Surrogate-model predictions

When Mo₂C(010) on top of Ba₃Nb₂O₈(0001) is calculated with ML-r2SCAN+rVV10 (remark: this method failed a lab check: work of separation), the work of separation (WoS) is 0.94 J/m^2.

When Pnma GdScO3(001) on Pm-3m BaSnO3(110) is calculated with ML-r2SCAN+rVV10, the work of separation (WoS) is 3.2 J/m^2.

When Pd₇Se₂(001) on top of MgAu(110) is calculated with ML-r2SCAN+rVV10, the work of separation (WoS) is 2.29 J/m^2.

We ran ML-r2SCAN+rVV10 on R-3m PtCoO2(01-12) on Imm2 Cu2SnTe3(010) and found that its work of separation (WoS) is 1.22 J/m^2.

When Gd₂BiO₂(101) on top of ThNi₂(0001) is calculated with ML-r2SCAN+rVV10, the work of separation (WoS) is 1.93 J/m^2.

When Be(0001) on top of Bi₂OS₂(001) is calculated with ML-r2SCAN+rVV10 (remark: this method failed a lab check: work of separation), the work of separation (WoS) is 0.69 J/m^2.

When P63/mmc MnSb(10-11) on Fm-3m NbC(100) is calculated with ML-r2SCAN+rVV10, the work of separation (WoS) is 1.58 J/m^2.

When Fe₃Si(111) on top of AuSn₄(001) is calculated with ML-r2SCAN+rVV10, the work of separation (WoS) is 2.74 J/m^2.

We ran ML-r2SCAN+rVV10 on BaAg₅(0001) on top of Ba₂MgWO₆(111) (remark: this method failed a lab check: work of separation) and found that its work of separation (WoS) is 1.58 J/m^2.

When Hf(0001) on top of RbAu(110) is calculated with ML-r2SCAN+rVV10 (remark: this method failed a lab check: work of separation), the work of separation (WoS) is 1.84 J/m^2.

We ran ML-r2SCAN+rVV10 on R-3m Bi4Se3(0001) on Pm-3m YAg(110) and found that its work of separation (WoS) is 2.21 J/m^2.

When YB₄(001) on top of Ta₂O₅(111) is calculated with ML-r2SCAN+rVV10 (remark: this method failed a lab check: work of separation), the work of separation (WoS) is 2.44 J/m^2.

When Pm-3m CoAl(100) on P63/mmc PtSn(10-11) is calculated with ML-r2SCAN+rVV10, the work of separation (WoS) is 3.79 J/m^2.

When TaS₃(101̄) on top of ZrS₂(0001) is calculated with ML-r2SCAN+rVV10 (remark: this method failed a lab check: work of separation), the work of separation (WoS) is 0.24 J/m^2.

When TiRu(100) on top of ScAl₃(100) is calculated with ML-r2SCAN+rVV10, the work of separation (WoS) is 5.02 J/m^2.

When Pt₂Si(100) on top of AgLaOS(102) is calculated with ML-r2SCAN+rVV10 (remark: this method failed a lab check: work of separation), the work of separation (WoS) is 1.46 J/m^2.

We ran ML-r2SCAN+rVV10 on P63/mmc Mo2GaC(0001) on Fm-3m PrH2(110) and found that its work of separation (WoS) is 2.68 J/m^2.

When Fe₃O₄(100) on top of In₄Se₃(010) is calculated with ML-r2SCAN+rVV10 (remark: this method failed a lab check: work of separation), the work of separation (WoS) is 0.55 J/m^2.

When MgGeP₂(001) on top of NaLuS₂(101̄4) is calculated with ML-r2SCAN+rVV10, the work of separation (WoS) is 0.71 J/m^2.

When I-42d AgGaS2(101) on Pm-3m ScF3(110) is calculated with ML-r2SCAN+rVV10, the work of separation (WoS) is 0.71 J/m^2.

We ran ML-r2SCAN+rVV10 on Hf(0001) on Ti-ended Ti3AlC2(0001) (312 MAX structure) (remark: this method has passed no lab check, and failed one on pairs that react) and found that its interfacial cleavage energy is 4.07 J/m^2.

When I41/a CaZnF4(101) on Pnma TcP3(100) is calculated with ML-r2SCAN+rVV10, the work of separation (WoS) is 0.74 J/m^2.

When PdS(001) on top of PbSe(100) is calculated with ML-r2SCAN+rVV10, the work of separation (WoS) is 0.85 J/m^2.

When CoSi(100) on top of TaNi₂(001) is calculated with ML-r2SCAN+rVV10, the work of separation (WoS) is 4.6 J/m^2.

We ran ML-r2SCAN+rVV10 on Cr(100) on top of AgIn₅Se₈(001) (remark: this method failed a lab check: work of separation) and found that its work of separation (WoS) is 1.93 J/m^2.

We ran ML-r2SCAN+rVV10 on YGe(010) on top of Bi₂O₂Se(103) (remark: this method failed a lab check: work of separation) and found that its work of separation (WoS) is 1.84 J/m^2.

We ran ML-r2SCAN+rVV10 on Zr₂Se(010) on top of fcc Co(110) and found that its work of separation (WoS) is 3.79 J/m^2.

When Pd(111) on top of Co₂MnSn(111) is calculated with ML-r2SCAN+rVV10, the work of separation (WoS) is 4.21 J/m^2.

When a film of Ce(111) on ZrO₂(1̄11) (baddeleyite structure) is calculated with ML-r2SCAN+rVV10 (remark: this method failed a lab check: a work of adhesion's change between two substrates), the interfacial cleavage energy is 1.8 J/m^2.

We ran ML-r2SCAN+rVV10 on P6/mmm LaCu2(0001) on I-42d CuPN2(100) (remark: this method failed a lab check: work of separation) and found that its work of separation (WoS) is 3.81 J/m^2.

We ran ML-r2SCAN+rVV10 on MnPt(001) on top of K₂SiF₆(111) (remark: this method failed a lab check: work of separation) and found that its work of separation (WoS) is 0.28 J/m^2.

We ran ML-r2SCAN+rVV10 on Imm2 SrSi6N8(010) on R-3c Ga2O3(01-12) and found that its work of separation (WoS) is 2.16 J/m^2.